compound	space group	functional	daylight through a 10 nm film [%]
Ba2Y3Mg6Ni8Pd3	I-42m, no. 121	ML-DFT-r2SCAN	27.9
Au6Hf2Si	C2/m, no. 12	ML-DFT-r2SCAN	22.7
Ba3Sn2N2	I4/mmm	ML-DFT-r2SCAN	52.3
ScY2Ga4	Immm, no. 71	ML-DFT-r2SCAN	34.9
YAl3Ag	I4mm	ML-DFT-r2SCAN	16.2
PdZnPb	Pnma, no. 62	ML-DFT-r2SCAN	23.7
LaIrPt2Zn2	P-3m1, no. 164	ML-DFT-r2SCAN	21.2
Li2Mg3	R-3m, no. 166	ML-DFT-r2SCAN	26.0
Mn2RhPd2	Cmmm, no. 65	ML-DFT-r2SCAN	16.6
Y2RuIn3	P63/mmc, no. 194	ML-DFT-r2SCAN	23.2
LaRu2RhGa4	R-3m, no. 166	ML-DFT-r2SCAN	27.0
Y2MnIr3	R-3m, no. 166	ML-DFT-r2SCAN	18.5
RuPt2Ni2	C2/m, no. 12	ML-DFT-r2SCAN	12.1
CaLa2Pt	R-3m, no. 166	ML-DFT-r2SCAN	46.1
Sr2Ru12P7	P-3, no. 147	ML-DFT-r2SCAN	20.1
Hg3Co7Au2	R-3m, no. 166	ML-DFT-r2SCAN	23.8
LaTiAl2	I4/mmm, no. 139	ML-DFT-r2SCAN	21.7
CuTaPt2O6	Cmmm	ML-DFT-r2SCAN	52.8
ScNiIn	P-62m, no. 189	ML-DFT-r2SCAN	20.0
LaTaC2	P4/mbm, no. 127	ML-DFT-r2SCAN	34.4
La3Pt8Cu	R3m, no. 160	ML-DFT-r2SCAN	20.3
Sc6In3Ga3Pd2Au4	P-62m, no. 189	ML-DFT-r2SCAN	20.8
Y4AuTeSe2	P2/m, no. 10	ML-r2SCAN+rVV10	50.8
SrRhZn	Imma, no. 74	ML-DFT-r2SCAN	29.9
Hf12Pt3RhAu2	P2/m, no. 10	ML-DFT-r2SCAN	21.4
Ba2NiAu3Bi4	P-4m2	ML-DFT-r2SCAN	28.0
NCuRhGa	F-43m, no. 216	ML-DFT-r2SCAN	36.7
La2Rh3MgIn4	P-4m2, no. 115	ML-DFT-r2SCAN	29.9
Ca2CuAs2	C2/m	ML-DFT-r2SCAN	29.1
Mg10In2Ga17Pd6	C2/m	ML-DFT-r2SCAN	15.3
SrRhAg6	P4/mmm	ML-DFT-r2SCAN	34.0
Ni2ZrGa	P63/mmc, no. 194	ML-DFT-r2SCAN	27.8